Learned estimates of DFT results for known or invented materials.

With ML-r²SCAN, we obtain for rhombohedral NaRbAlF5 (space group R3, rhombohedral) an electron band mass of 0.55 m_e.
Calculations on monoclinic Rb4Sr2Eu2Al8Bi5As7 (space group Pm, monoclinic) with ML-r²SCAN+rVV10 yield an electron band mass of 0.34 m_e.
With ML-r²SCAN, we obtain for Tl2CrTi2S6 (space group C2/m) an electron band mass of 1.38 m_e.
With ML-r²SCAN+U, we obtain for V2O3(OH)3 (space group P-1) an electron band mass of 5.0 m_e.
Calculations on monoclinic K8CaSc6GeS16 (space group P2/m, monoclinic) with ML-r²SCAN+rVV10 yield an electron band mass of 0.61 m_e.
With ML-r²SCAN, we obtain for monoclinic CsNa2(OH)3 (space group P21/m, monoclinic) an electron band mass of 0.44 m_e.
Calculations on scheelite-type RaMoO4 with ML-r²SCAN yield an electron band mass of 2.9 m_e.
Calculations on monoclinic KRbMgHF3 (space group P21/c, monoclinic) with ML-r²SCAN yield an electron band mass of 0.93 m_e.
Calculations on trigonal InTiSbO6 (space group P312, trigonal) with ML-r²SCAN yield an electron band mass of 0.61 m_e.
With ML-r²SCAN+rVV10, we obtain for monoclinic NaGe2Br5 (space group C2, monoclinic) an electron band mass of 0.47 m_e.
Calculations on monoclinic CaPbZrTiO6 (space group P21, monoclinic) with ML-r²SCAN yield an electron band mass of 1.57 m_e.
Calculations on RbCuCoS2 (space group I-4m2) with ML-r²SCAN yield an electron band mass of 2.33 m_e.